Surrogate-model predictions

ML-estimated HSE06 predicts that Mo on Hf's site next to Si on Hf's site in monoclinic HfO2 [P21/c] has a binding energy (positive if they attract) (Mo_Hf(+2) + Si_Hf(0) → Mo_Hf–Si_Hf(+2)) of 0.7 eV.

ML-predicted HSE06 gives the complex formed by a N substitutional on O and a Ta substitutional on Al in sapphire (Al₂O₃) (remark: shallow levels aren't counted) a transition level above valence band (0/-1) of 6.66 eV.